Surrogate-model predictions

When cubic Au(110)/tetragonal AlGaAs2(001) [zincblende (100)] is calculated with estimated r²SCAN+rVV10 (remark: this method failed a lab check: work of separation), the work of separation is 1.5 J/m².
We ran estimated r²SCAN+rVV10 on P3121 IrGe4(0001) on Pnma SrCaSn(100) (remark: this method failed a lab check: work of separation) and found that its work of separation is 1.66 J/m².
We ran estimated r²SCAN+rVV10 on P4/mmm MnIr(110) on R-3m RbLaSe2(0001) (remark: this method failed a lab check: work of separation) and found that its work of separation is 0.38 J/m².
When CaWO4(112) (scheelite structure) covered by Y(0001) is calculated with estimated r²SCAN+rVV10 (remark: this method failed a lab check: a work of adhesion's change between two substrates), the work of separation is 1.77 J/m².